{"compound": "C6Te2F12(100) surface", "space_group": "P2_1/c, No. 14", "method": "ML-r2SCAN meta-GGA", "surface energy per unit area [J/m2]": 0.03}
{"compound": "non-crystalline YAlSiTiON (15.6 at.% Y, 11.1 at.% Al, 10.7 at.% Si, 3.7 at.% Ti, 39.5 at.% O and 19.5 at.% N)", "method": "an ML model of a learned potential", "mass density ρm [g/cm³]": 3.98}